crystal; space group; method; remark; predicted band gap Eg [eV]
rubidium magnesium triiodide; R32; ML-GW (G0W0@r2SCAN); -; 5.36
Cs3 N14; P-1; ML-HSE06; -; 4.67
B-type thulia; -; ML-DD-r2SCANH with spin-orbit coupling; 4f levels left out; 6.89
Au6 Cu1 Ni3 Zn5; Cm; ML-HSE06; -; 0.00
Cs2 La2 O10 Ti3; C2/c; ML-HSE06; -; 3.66
F3 Hg10 I4 In3 Sn2; Pm; ML-HSE06; -; 0.00
AgBr; Cmcm; ML-G0W0 with spin-orbit coupling; -; 2.04
Cd2ZnGaSi2As5S; P1; ML-HSEsol; -; 1.71